# Learned estimates of DFT results (not calculations)

Calculations on BiGa(BO₃)₂ (space group No. 148) with ML-GW (G₀W₀@r2SCAN) yield a predicted least direct gap with spin-orbit coupling of 5.3 eV.
With ML-r2SCAN meta-GGA, we obtain for La₄Zr₆Mo₃As₂Pd₉ (space group No. 82) a cohesive energy of 5.3 eV/atom.
With ML-r2SCAN+rVV10 with HSE06 band edges, we obtain for a monoclinic Ga₂O₃(100)/orthorhombic InSbS₃(001) heterostructure a conduction offset (film less substrate) of 0.7 eV.
Calculations on Ge₃MoSe₆ (space group No. 156) with ML-r2SCAN meta-GGA yield an elastic constant (C33) of 34 GPa.
Calculations on Si₉Zn₂Al (space group No. 123) with ML-r2SCAN meta-GGA yield a colour CIELAB (L*) of 73.
Calculations on Hg₂(SO₃)F₂ (space group No. 43) with ML-r2SCAN shifted to the HSE06 gap yield an onset of direct absorption at 10 per μm of 4.4 eV.
With ML-r2SCAN meta-GGA, we obtain for Mn₈Zn₄Co₁₃Pt₃ (space group No. 13) a least unscreened plasma energy over polarisations of 3.2 eV.
Calculations on SrMoNpS₃ (space group No. 63) with ML-r2SCAN meta-GGA yield a vibrational free energy (200 K) of 11 meV/atom.